crystal & symmetry & system & functional & remark & transition level ε(1-/0) measured from the VBM [eV] \\
\hline
cubic Si (silicon) & Fd-3m, no. 227 & B_{Si} & ML-r²SCAN with HSE06 band edges & further charges may be stable & 0.0 \\
tetragonal In2AsP & P-4m2, no. 115 & C_{As} & ML-r²SCAN with HSE06 band edges & further charges may be stable & 0.0 \\
tetragonal AgGaGeS4 (AGGS) & I-4, no. 82 & Mg_{Ga} & ML-DD-RSH-CAM & further charges may be stable & 0.7 \\
orthorhombic SnGe3O8 & Immm, no. 71 & Sb_{O} & ML-HSE06 hybrid DFT & further charges may be stable & 3.0 \\
orthorhombic Lu3AlO6 & Cmc2_1, no. 36 & Al_{i} & ML-r²SCAN with HSE06 band edges & further charges may be stable & 5.3 \\
Be(OH)I & Pnma & H vacancy & ML-DD-RSH-CAM & further charges may be stable & 2.1 \\
rhombohedral ZnHfO3 & R-3c, no. 167 & O_{i} & ML-r²SCAN with HSE06 band edges & further charges may be stable & 2.2 \\
Cs7AsTe2 & Cm & As vacancy & ML-DD-RSH-CAM & further charges may be stable & 2.3 \\